Compound & Space group & Functional & Predicted E$_g$ [eV] \\
\hline
B2 Mg1 O6 Pb1 & Pmc2$_1$ & ML-G0W0 with spin-orbit coupling & 3.10 \\
La6 Mo2 O27 Si6 & C2/m & ML-HSE & 4.12 \\
RbNaZnGeO4 & Pca21 & ML-HSE & 4.60 \\
Al1 O7 Ta1 W1 & P2$_1$ & ML-HSE & 3.72 \\